Output of a DFT surrogate for possibly hypothetical materials.

With ML-r2SCAN+U and HSE06, we obtain for BaO$_{6}$TiV$_{2}$ (space group No. 36) a low-frequency dielectric constant of 14. With ML-DFT-r2SCAN, we obtain for ordered BeTe$_{0.6}$Se$_{0.4}$ (space group No. 119) a low-frequency dielectric constant of 8.